Zr3Pd3As4 (I-43d) by ML-r2SCAN + spin-orbit coupling => SOC-induced conduction-band spin splitting 0 meV
Cu₂CdO₄ (I4₁/a, tetragonal) by ML-r2SCAN + spin-orbit coupling => SOC-induced conduction-band spin splitting 0 meV